Machine-learning estimates, not calculations

| compound | functional | remark | work of separation [J/m^2] |
|---|---|---|---|
| MoN(11-20) deposited on RhSi(111) | ML-r²SCAN+rVV10 | - | 3.5 |
| AlSb(111)B deposited on NiTiO3(0001) | ML-r²SCAN+rVV10 | - | 1.82 |
| Se(10-10) deposited on AlGaN2(100) [wurtzite (11-20)] | ML-r²SCAN+rVV10 | - | 0.69 |
| Im-3m Cs(110) on Cmce Ga(100) | ML-r²SCAN+rVV10 | - | 0.85 |
| TaAs2(10-1) deposited on cubic C(111) | ML-r²SCAN+rVV10 | this method failed a lab check: work of separation | 2.93 |
| Tl(0001) on IrO2(110) (rutile structure) | ML-r²SCAN+rVV10 | this method has passed no lab check, and failed one on pairs that react | 1.71 |
| Cu(110) deposited on NiSi3P4(102) | ML-r²SCAN+rVV10 | this method failed a lab check: work of separation | 2.18 |
| HfH2(101) deposited on HfW2(100) | ML-r²SCAN+rVV10 | - | 3.25 |